Approximate values: calculated results with some random noise added.

For a defect pair of an O interstitial and an O interstitial (O_i–O_i) in InGaZnO4 (P2/m, ordered mixed crystal) (remark: O_i–O_i(-4) may not be converged; at or just beyond a band edge in HSE06), approximate PBE0 gives the transition level (-2/-4) below E_c as about 0.23 eV.
In this work, the transition level (+1/-1) below E_c for a defect pair of a Mg substitutional on Al and an O vacancy defect (MgAl–VO) in theta-Al2O3 (C2/m) at the approximate HSE06 level is 2.96 eV.
Approximate HSE06 donor ionization energy (+1/0) for Ga on Zn's site next to a vacancy of Zn in wurtzite ZnO (P63mc): about 1.43 eV.
Entry for a defect pair of a Hf substitutional on In and an O interstitial (Hf_In–O_i) in InGaZnO4 (P2/m, ordered mixed crystal): approximate HSE06 transition level (+1/-1) below E_c = 0.69 eV.
Within approximate HSE06, the donor ionization energy (+1/0) for a defect pair of a Ge substitutional on In and an interstitial F atom (Ge_In–F_i) in bixbyite In2O3 (remark: Ge_In–F_i can rearrange into a lower defect) comes to about 1.61 eV.
Approximate HSE06 | a defect pair of a Nb substitutional on Zr and an O vacancy defect (NbZr–VO) in baddeleyite (ZrO2) | donor ionization energy (+1/0) | about 1.23 eV
Next is Mg on C's site next to interstitial H in C (Fd-3m), where approximate HSE06 puts the acceptor level (0/-1) below E_c at 3.6 eV.
Note on a defect pair of a Lu substitutional on Hf and a Mg substitutional on Hf (LuHf–MgHf) in monoclinic HfO2 (remark: the host may rearrange around Lu_Hf–Mg_Hf(-1)): transition level (-1/-3) below E_c with approximate HSE06 is 3.77 eV.
